Estimates, from a fitted model

For each compound: ML-estimated P-wave velocity [km·s⁻¹]; ML-estimated Debye characteristic temperature [K]; ML-estimated average volume per atom [Å³]; ML-estimated compression modulus [GPa]; ML-estimated modulus of rigidity [GPa]
YPtPb 3.79 220 22.3 112 46
Li0.184Mg0.736Ga2O4 7.2 580 10.39 171 77
TiCuSe2 4.13 240 19.19 59 29
Nb2RuC 6.6 460 13.68 257 120
CuH2 5.1 410 7.43 60 28
Na2WS4 3.06 190 24.4 19.3 9
Ir0.8Pt0.2O2 5.8 410 10.80 285 90
ZrNiBi 4.25 260 19.42 110 50
K8Zn17.47Cu0.53Sb28 3.45 210 28.4 37.7 20
Pr1.66Bi0.34Ru2O6.94 6.0 440 12.60 174 69
Ni3O 5.7 380 10.09 184 65
Cr3GeN2 6.7 560 10.52 197 110
Ti2IrS 5.5 340 15.17 183 79
LuMn3AsH6O10 5.4 420 10.24 84 35
Mn2ZrSn 4.91 340 17.18 104 59
In2Ta3S6 3.81 210 20.8 60 31
Ti2InGe0.6N0.4 5.6 390 16.10 141 70
Cu0.69Ag0.31InTe2 3.42 180 30.5 39.7 18
Dy2InCl9 3.12 170 28.0 20.9 10
Co2.97Ti0.03V2O8 6.4 490 11.10 128 53
CaMg0.02Zn1.98Sb2 3.86 230 25.5 50 19
Sn7.56Pt4O4.44 4.05 220 18.78 112 39
GdFeB4 7.5 670 9.88 191 150
K5AlSe4 3.25 180 31.8 20.3 8